Learned estimates of DFT results for materials that may not exist.

Tl2Si2O5 (R32), antimony-for-silicon substitution, in the growth that favours it most | ML-r2SCAN with HSE06 band edges (remark: further charges may be stable) | formation energy for E_F in the middle of the band gap 1.20 eV
CaHg2Se2S (Cmc21), phosphorus-for-sulfur substitution, in the growth that favours it most | ML-r2SCAN+rVV10 with HSE06 band edges (remark: further charges may be stable) | formation energy for E_F in the middle of the band gap 1.20 eV
GaTeCl (Pnnm), silicon-for-gallium substitution | an ML model of the study of a defect (r2SCAN+rVV10, against HSE06's band edges, with one trapped carrier's self-interaction removed) (remark: further charges may be stable) | formation energy of the defect with the Fermi level at mid-gap, under growth conditions that favour it 1.02 eV
CaAg2S2 (P-3m1), oxygen-for-sulfur substitution, in the growth that favours it most | ML-r2SCAN+rVV10 with HSE06 band edges (remark: further charges may be stable) | formation energy for E_F in the middle of the band gap 1.40 eV
Sm3Au3Bi4 (I-43d), Pr on Bi's site, in the growth that favours it most | ML-r2SCAN+rVV10 with HSE06 band edges (remark: further charges may be stable) | formation energy for E_F in the middle of the band gap 2.28 eV
krieselite (Al2GeO4F2), arsenic-for-fluorine substitution, in the growth that favours it most | ML-r2SCAN with HSE06 band edges (remark: further charges may be stable) | formation energy for E_F in the middle of the band gap 4.69 eV
ScAl3N4 (Cm), Ir on Al's site | an ML model of the study of a defect (r2SCAN, against HSE06's band edges) (remark: further charges may be stable) | formation energy of the defect with the Fermi level at mid-gap, under growth conditions that favour it 4.62 eV
ZnPS2Cl (Pnma), phosphorus monovacancy, in the growth that favours it most | ML-r2SCAN with HSE06 band edges (remark: further charges may be stable) | formation energy for E_F in the middle of the band gap 1.45 eV
ordered Cd0.5Zn0.5Te (P-4m2), aluminum-for-zinc substitution, in the growth that favours it most | ML-r2SCAN+rVV10 with HSE06 band edges (remark: further charges may be stable) | formation energy for E_F in the middle of the band gap 0.02 eV
olivine-type Er2ZnS4, iridium-for-zinc substitution | an ML model of the study of a defect (r2SCAN, against HSE06's band edges, with one trapped carrier's self-interaction removed) (remark: further charges may be stable) | formation energy of the defect with the Fermi level at mid-gap, under growth conditions that favour it 1.41 eV
Rb3Zn2F7 (I4/mmm), rubidium on the zinc site, in the growth that favours it most | ML-r2SCAN with HSE06 band edges (remark: further charges may be stable) | formation energy for E_F in the middle of the band gap 0.98 eV
BaSb2As2O7 (R32), lanthanum-for-barium substitution, in the growth that favours it most | ML-r2SCAN with HSE06 band edges (remark: further charges may be stable) | formation energy for E_F in the middle of the band gap 0.98 eV